{"formula": "arsenolamprite (As)", "case": "dilute Cu solute", "xc": "ML-r²SCAN+rVV10", "solution energy relative to the elemental solute [eV]": 0.78}
{"formula": "Na₂Pb₃S₄", "sg": "C2/m, monoclinic", "xc": "ML-r²SCAN and r²SCAN+rVV10", "total (electronic + ionic) dielectric constant": 34.3}